Surrogate-model predictions for materials that may not exist

ML-r2SCAN+rVV10 run on tetragonal praseodymium oxybromide (001) surface (space group P4/nmm, tetragonal) (remark: 4f levels left out) finished: VBM depth below vacuum = 7.46 eV
ML-r²SCAN run on monoclinic CdO₆Sr₂W (100) surface (space group P2₁/c, monoclinic) finished: VBM depth below vacuum = 5.91 eV
ML-r²SCAN run on orthorhombic Au₂Cu₂LiO₈V (011) surface (space group I222, orthorhombic) finished: VBM depth below vacuum = 6.22 eV
ML-r²SCAN run on cubic AlHf₃MnORu (100) surface (space group F-43m, cubic) finished: VBM depth below vacuum = 3.58 eV
ML-r²SCAN run on LiSbO3 (space group Cmcm), (010) surface finished: VBM depth below vacuum = 6.40 eV
ML-r2SCAN+rVV10 run on orthorhombic CdGdRbSe₃ (001) surface (space group Cmcm, orthorhombic) finished: VBM depth below vacuum = 4.99 eV
ML-r2SCAN+U+rVV10 run on monoclinic MnGeF₆·5H₂O (001) surface (space group C2, monoclinic) finished: VBM depth below vacuum = 6.21 eV
ML-r2SCAN+U+rVV10 run on Sr5Cu6O14 (space group P-1), (011) surface finished: VBM depth below vacuum = 5.29 eV
ML-r²SCAN run on trigonal ordered SrSe₀.₅S₀.₅ (11-20) surface (space group P3m1, trigonal) finished: VBM depth below vacuum = 4.56 eV
ML-r²SCAN run on rhombohedral IrMg₂₄N₁₅ (10-14) surface (space group R-3, rhombohedral) finished: VBM depth below vacuum = 3.04 eV
ML-PBEsol run on monoclinic FHfO₄V (101) surface (space group C2/m, monoclinic) finished: VBM depth below vacuum = 8.25 eV
ML-r2SCAN+rVV10 run on monoclinic CaMgO₄Sn (111) surface (space group P2/m, monoclinic) finished: VBM depth below vacuum = 5.69 eV
ML-r²SCAN run on monoclinic BLu₃N₂O₃ (100) surface (space group P2₁, monoclinic) finished: VBM depth below vacuum = 4.74 eV
ML-r2SCAN+rVV10 run on La2O3 (space group R-3c), (01-12) surface finished: VBM depth below vacuum = 4.16 eV
ML-r²SCAN run on hexagonal CaO₉Si₄ (11-22) surface (space group P-6c2, hexagonal) finished: VBM depth below vacuum = 6.71 eV
ML-r2SCAN+rVV10 run on C16H18O2 (space group Fdd2), (100) surface finished: VBM depth below vacuum = 5.11 eV
ML-r²SCAN run on trigonal IrSe₂Tl (10-10) surface (space group P-3m1, trigonal) finished: VBM depth below vacuum = 4.52 eV
ML-r²SCAN run on trigonal BaO₈S₂Sr (0001) surface (space group P-3m1, trigonal) finished: VBM depth below vacuum = 4.98 eV
ML-r²SCAN run on C8H11NO2S (space group P-1), (001) surface finished: VBM depth below vacuum = 5.41 eV
ML-r²SCAN run on monoclinic O₁₅Ru₂TiV₅ (010) surface (space group C2, monoclinic) finished: VBM depth below vacuum = 5.31 eV
ML-r²SCAN run on tetragonal Fr₄O₅Te (110) surface (space group I4, tetragonal) finished: VBM depth below vacuum = 2.85 eV
ML-r²SCAN run on orthorhombic Ba₄LaO₈Si (112) surface (space group Immm, orthorhombic) finished: VBM depth below vacuum = 3.80 eV
ML-r2SCAN+rVV10 run on tetragonal Fe₅Li₅S₉Se₆Zn₅ (101) surface (space group P-42m, tetragonal) finished: VBM depth below vacuum = 5.62 eV
ML-r²SCAN run on triclinic BiCaO₅V (01-3) surface (space group P-1, triclinic) finished: VBM depth below vacuum = 6.61 eV